Predictions of a model fitted to DFT for possibly hypothetical materials (not first-principles results).

At the ML-r²SCAN+rVV10 on a learned potential's paths level, germanium vacancy migration in ordered Ge0.5Si0.5As (R3m, rhombohedral) (ion charge: 3, path: the easiest) shows a migration barrier Em of 0.93 eV.
According to ML-HSE06 on a learned potential's paths, calcium diffusing interstitially in magnesium calcium oxide (MgCa2O3) (R-3m, rhombohedral) (ion charge: 2, path: the easiest) has a migration barrier Em of 0.93 eV.
According to ML-r²SCAN on a learned potential's paths, copper vacancy migration in beryllium copper scandium selenide (BeCuScSe3) (Cmcm, orthorhombic) (ion charge: 1, path: the easiest) has a migration barrier Em of 0.91 eV.
At the ML-HSE06 on a learned potential's paths level, titanium vacancy migration in titanium nickel antimonide (Ti3Ni4Sb4) (I-42m, tetragonal) (path: the easiest) shows a migration barrier Em of 2.19 eV.
At the ML-r²SCAN on a learned potential's paths level, arsenic diffusing interstitially in bismuth arsenide (BiAs3) (R-3m, rhombohedral) (path: the easiest) shows a migration barrier Em of 0.36 eV.
At the ML-r²SCAN on a learned potential's paths level, calcium vacancy migration in Ca2SiO4 (R-3, rhombohedral) (ion charge: 2, path: the easiest) shows a migration barrier Em of 0.94 eV.
According to ML-r²SCAN on a learned potential's paths, titanium vacancy migration in Ti (P6/mmm, hexagonal) (path: the easiest) has a migration barrier Em of 0.51 eV.
According to ML-r²SCAN on a learned potential's paths, nitrogen diffusing interstitially in Nb4P3N (P-6m2, hexagonal) (path: the easiest) has a migration barrier Em of 1.80 eV.
At the ML-HSE06 on a learned potential's paths level, gadolinium vacancy migration in Gd2O2Te (I4/mmm, tetragonal) (ion charge: 3, path: the easiest) shows a migration barrier Em of 2.52 eV.
According to ML-r²SCAN on a learned potential's paths, Al migration by the interstitial mechanism in HfRh2Al5 (I4/mmm) (path: the easiest) has a migration barrier Em of 0.71 eV.
At the ML-r²SCAN on a learned potential's paths level, sodium diffusing interstitially in Gd2Lu2Na2TeO10 (P-1, triclinic) (ion charge: 1, path: the easiest) shows a migration barrier Em of 0.23 eV.
At the ML-r²SCAN on a learned potential's paths level, O migration by the interstitial mechanism in SrNbO3 (Pm-3m) (path: the easiest) shows a migration barrier Em of 0.58 eV.
According to ML-HSE06 on a learned potential's paths, O migration by the vacancy mechanism in ZrSi2O6 (C2/c) (charge: -2, path: the easiest) has a migration barrier Em of 0.90 eV.
According to ML-r²SCAN on a learned potential's paths, La migration by the vacancy mechanism in La2O2(CN2) (P-3m1) (charge: 3, path: the easiest) has a migration barrier Em of 2.37 eV.
According to ML-r²SCAN on a learned potential's paths, magnesium diffusing interstitially in Ba-Mg-Rh compound BaMg9Rh3 (C2/m, monoclinic) (path: the easiest) has a migration barrier Em of 0.25 eV.
According to ML-r²SCAN on a learned potential's paths, Ca migration by the interstitial mechanism in Ca2Al (Pnma) (path: the easiest) has a migration barrier Em of 0.13 eV.